Surrogate-model predictions

At the ML-predicted r²SCAN+rVV10 level, I-42m Cu2CdGeTe4(001) on Fm-3m CaTe(100) shows an ideal work of separation of 0.62 J/m^2.
According to ML-predicted r²SCAN+rVV10, Gd2BiO2(101) [I4/mmm] grown on TiSe(10-10) [P6_3/mmc] has an ideal work of separation of 1.02 J/m^2.
At the ML-predicted r²SCAN+rVV10 level, V3Sn(100) [Pm-3n] grown on AgTaF6(001) [P4_2/mcm] (remark: this method failed a lab check: work of separation) shows an ideal work of separation of 1.76 J/m^2.
At the ML-predicted r²SCAN+rVV10 level, V3Ge(100) [Pm-3n] grown on Cs2SnCl6(100) [Fm-3m] (remark: this method failed a lab check: work of separation) shows an ideal work of separation of 0.44 J/m^2.
At the ML-predicted r²SCAN+rVV10 level, Cd(0001) on Sr-ended SrZrO3(010) (orthorhombic perovskite structure) (remark: this method failed a lab check: a work of adhesion's change between two substrates) shows an ideal work of separation of 0.71 J/m^2.
According to ML-predicted r²SCAN+rVV10, Cu(110) [Fm-3m] grown on BaNiF6(10-10) [R-3m] (remark: this method failed a lab check: work of separation) has an ideal work of separation of 1.4 J/m^2.
At the ML-predicted r²SCAN+rVV10 level, ScSe(100) [Fm-3m] grown on Rh2P(111) [Fm-3m] shows an ideal work of separation of 2.02 J/m^2.
At the ML-predicted r²SCAN+rVV10 level, GeO2(10-11) [P3_121] grown on Ba2ZnBi2(010) [Ibam] shows an ideal work of separation of 1.4 J/m^2.
According to ML-predicted r²SCAN+rVV10, Fd-3m HfW2(100) on I41md TaAs(001) has an ideal work of separation of 4.88 J/m^2.
At the ML-predicted r²SCAN+rVV10 level, Cu(110) [Fm-3m] grown on ScAlO3(100) [Pnma] (remark: this method failed a lab check: work of separation) shows an ideal work of separation of 1.4 J/m^2.
According to ML-predicted r²SCAN+rVV10, PtSi(100) [Pnma] grown on MgSiAs2(001) [I-42d] (remark: this method failed a lab check: work of separation) has an ideal work of separation of 2.12 J/m^2.
At the ML-predicted r²SCAN+rVV10 level, Ga(001) [Cmce] grown on RuAl(100) [Pm-3m] shows an ideal work of separation of 5.27 J/m^2.
According to ML-predicted r²SCAN+rVV10, Co2B(211) [I4/mcm] grown on NaInSe2(10-14) [R-3m] (remark: this method failed a lab check: work of separation) has an ideal work of separation of 1.28 J/m^2.
At the ML-predicted r²SCAN+rVV10 level, WS2(0001) [P6_3/mmc] grown on GaP(100) [F-43m] shows an ideal work of separation of 0.31 J/m^2.
At the ML-predicted r²SCAN+rVV10 level, TbAs(100) [Fm-3m] grown on Cs2SnCl6(110) [Fm-3m] (remark: this method failed a lab check: work of separation) shows an ideal work of separation of 0.47 J/m^2.
At the ML-predicted r²SCAN+rVV10 level, Ir(110) [Fm-3m] grown on Y4C5(010) [Pbam] shows an ideal work of separation of 5.13 J/m^2.